According to ML-r2SCAN, Sr3AlN3 [Cmcm] (at 300 K) has a κ-weighted median phonon relaxation time of 9.4 ps.

At the ML-r2SCAN level, Li4Ga3Si3O12F [P-43n] (at 300 K) shows a κ-weighted median phonon relaxation time of 29.0 ps.

At the ML-r²SCAN+U level, ZnNiV2O7 [I4/mmm] (at T = 300 K) shows a κ-weighted median phonon relaxation time of 4.5 ps.

According to ML-r²SCAN+U, Mn2FeNbO6 [R3] (at T = 300 K) has a κ-weighted median phonon relaxation time of 8.4 ps.

According to ML-r2SCAN, wadeite-type K2TiSi3O9 (at T = 300 K) has a κ-weighted median phonon relaxation time of 1.57 ps.

At the ML-r2SCAN level, BaTb2CoS5 [Cc] (at T = 300 K) shows a κ-weighted median phonon relaxation time of 10.2 ps.

At the ML-r2SCAN level, Cs2In2ZrS4 [C2/m] (at 300 K) shows a κ-weighted median phonon relaxation time of 6.0 ps.

According to ML-r²SCAN+U, PInO3 [C2/c] (at T = 300 K) has a κ-weighted median phonon relaxation time of 4.5 ps.

According to ML-r²SCAN+U, Cs2LiMoF6 [Fm-3m] (at T = 300 K) has a κ-weighted median phonon relaxation time of 5.8 ps.

At the ML-r²SCAN+rVV10 level, YPO4 [P-1] (at T = 300 K) shows a κ-weighted median phonon relaxation time of 6.6 ps.

According to ML-r2SCAN, Hf7TiO16 [P-1] (at T = 300 K) has a κ-weighted median phonon relaxation time of 11.7 ps.

At the ML-r²SCAN+rVV10 level, Ag2SnSe3 [C2/m] (at 300 K) shows a κ-weighted median phonon relaxation time of 4.3 ps.

According to ML-r²SCAN+U, TaNi3BW4O20 [P-1] (at T = 300 K) has a κ-weighted median phonon relaxation time of 8.2 ps.

According to ML-r²SCAN+rVV10, TlAu3F2 [P-3m1] (at T = 300 K) has a κ-weighted median phonon relaxation time of 2.67 ps.

At the ML-r²SCAN+U level, K2CoCl4 [Pnma] (at T = 300 K) shows a κ-weighted median phonon relaxation time of 2.64 ps.

At the ML-r²SCAN+rVV10 level, Ag2MgSnTe4 [I-4] (at 300 K) shows a κ-weighted median phonon relaxation time of 29.6 ps.